These calculated values have been blurred a little, so none is exact

4H-SiC, Sc on Si's site next to Si on C's site by approximate HSE06 → binding energy (positive if they attract) (Sc_Si(0) + Si_C(0) → Sc_Si–Si_C(0)) -0.02 eV
AlAs, -1 state of diffusing Au interstitials, zinc-blende by approximate r2SCAN → hopping barrier for long-range diffusion (in all three dimensions) 0.75 eV
CoSi2 in Fm-3m, Ge(Co) diffusing via V(Co), fluorite-type by approximate r2SCAN (remark: In r2SCAN the search met a form with two or more host atoms on other elements' sites, 1.7 eV under the path's top) → activation energy for migration (in all three dimensions) 2.59 eV
monoclinic HfO2, Nb at a Hf site paired with a N_i interstitial by approximate HSE06 (remark: Nb_Hf–N_i can rearrange into a lower defect; N_i can rearrange into a lower defect) → energy gain upon Nb_Hf(+1) + N_i(+1) → Nb_Hf–N_i(+2) 0.11 eV